Machine-learning estimates, not calculations

surrogate HSE06 run on indium oxide (In2O3) in Ia-3, Si hopping between interstitial positions, bixbyite, +2 charge state finished: migration barrier = 1.61 eV
ML-estimated HSE06 run on c-BN, Mg at the B position complexed with Se at the N position finished: complex binding energy for (Mg(B)–Se(N))¹⁺ formed from Mg(B)⁰ + Se(N)¹⁺ (isolated defects minus complex) = 0.81 eV